ML estimates for materials that may not exist:

KTlSi6As4PPt (No. 11) | ML-DFT-LDA | modulus of elasticity in shear 22.5 GPa
Mo2C (Pnnm) | ML-r2SCAN meta-GGA | predicted band gap 0.00 eV
RbYMo2O8 (No. 12) | ML-HSE06 hybrid DFT | electronic part of the relative permittivity (ε_el) 3.11
amorphous SiO2/HfO2 with an oxide layer of 50% Ag and 50% Zr | ML-r2SCAN meta-GGA (remark: a learned potential made the glass; this method failed a lab check; the HfO2 is largely crystalline) | V_t shift -0.677 V
NbW3Mo2 (No. 74) | ML-r2SCAN meta-GGA | Drude plasma frequency 6.85 eV
MnHSeO4 (No. 176), at 300 K | ML-r2SCAN meta-GGA | monoisotopic lattice thermal conductivity 2.36 W/(m K)
Ba6Sr2Ag (No. 187), (10-13) slab | ML-r2SCAN+rVV10 | E_vac − E_F 2.49 eV
Ra2SrTeO6 (No. 225) | ML-r2SCAN meta-GGA | static dielectric constant κ 17.4
Rb2Zn(N3)4 (No. 29) | ML-r2SCANh | predicted band gap 5.16 eV
Bi2Se3 monolayer in contact with Nb(110) | ML-r2SCAN+rVV10 with HSE06 band edges (remark: this method failed a lab check) | n-type SBH -0.42 eV
CrPtNi2 (No. 2) | ML-r2SCAN meta-GGA | formation energy per atom -0.13 eV/atom
Sr12La3Sb2PSe12 (No. 84), (120) slab | ML-r2SCAN+rVV10 | ionization energy 3.60 eV